| crystal | symmetry | method | result |
|---|---|---|---|
| Ga2GeO5 | P2/m | ML-r2SCAN | hole effective mass mh* 4 mₑ |
| ZnPdF4 | I4/mcm | ML-r2SCAN | hole effective mass mh* 6 mₑ |
| copper magnesium tin sulfide (Cu2MgSnS4) | I-42m | ML-r2SCAN | hole effective mass mh* 1.0 mₑ |
| HfV4GeMoWO20 | P-1 | ML-r2SCAN+U | hole effective mass mh* 7 mₑ |
| KNi2MoF6 | C2 | ML-r2SCAN+U | hole effective mass mh* 14 mₑ |
| CuSe2UO8 | P2_1/m | ML-r2SCAN | hole effective mass mh* 6 mₑ |
| Mg7NiMo16O32 | C2 | ML-r2SCAN+U | hole effective mass mh* 9 mₑ |
| RuCoO4 | Cmcm | ML-r2SCAN+U | hole effective mass mh* 1.9 mₑ |
| KLi2LaSi5As4 | Pbcn | ML-r2SCAN | hole effective mass mh* 0.7 mₑ |
| BeGa4SiS6 | P21 | ML-r2SCAN | hole effective mass mh* 1.0 mₑ |
| Bi2CaPdO6 | P2_1/c | ML-r2SCAN | hole effective mass mh* 2.5 mₑ |
| Th3H2AgN3O3 | P2_1/c | ML-r2SCAN+rVV10 | hole effective mass mh* 1.4 mₑ |
| KNaTlF3 | R-3m | ML-r2SCAN | hole effective mass mh* 3 mₑ |
| HfZr2Pt4Sb4 | I-42m | ML-r2SCAN | hole effective mass mh* 0.6 mₑ |
| Cs2GdScSn2O6 | P-1 | ML-r2SCAN+U | hole effective mass mh* 1.2 mₑ |
| Cs2RbKV2O7 | C2/m | ML-r2SCAN | hole effective mass mh* 9 mₑ |
| BaPb(PO4)2 | P-1 | ML-r2SCAN | hole effective mass mh* 5 mₑ |
| La3AsI6 | Cmc21 | ML-r2SCAN+rVV10 | hole effective mass mh* 2.6 mₑ |
| SnMo3S6 | Imm2 | ML-r2SCAN | hole effective mass mh* 1.8 mₑ |
| Cs3AlP2 | P2_1/c | ML-r2SCAN+rVV10 | hole effective mass mh* 5 mₑ |
| SiAsS | Pnma | ML-r2SCAN+rVV10 | hole effective mass mh* 1.2 mₑ |
| Ta2V5O15 | C2/m | ML-r2SCAN, without spin-orbit coupling, averaged at 300 K, over all directions | direction-averaged hole mass 5 mₑ |
| Cs4Ba2Al5F23 | Pnma | ML-r2SCAN | hole effective mass mh* 34 mₑ |
| ordered Mg0.25Zn0.75Te | I-42m | ML-r2SCAN | hole effective mass mh* 0.6 mₑ |
| Na3CrH2O2 | Cmmm | ML-r2SCAN | hole effective mass mh* 15 mₑ |
| Ca2Ag2SiO5 | C2/m | ML-r2SCAN | hole effective mass mh* 1.8 mₑ |
| Lu5MnOs3O16 | P-1 | ML-r2SCAN+U | hole effective mass mh* 6 mₑ |
| Sr2VO2F5 | P-1 | ML-r2SCAN | hole effective mass mh* 12 mₑ |
| Cs2RhBiS4 | Fddd | ML-r2SCAN+rVV10 | hole effective mass mh* 2.8 mₑ |
| LaTaN3 | P2_1/c | ML-r2SCAN | hole effective mass mh* 1.0 mₑ |
| ordered Sn0.75Ge0.25PS | Pnna | ML-HSE06 with spin-orbit coupling where it matters, averaged at 300 K, over all directions | avg. mh* at the HSE06 level 0.7 mₑ |
| Ca2NbBO6 | Pnma | ML-r2SCAN | hole effective mass mh* 4 mₑ |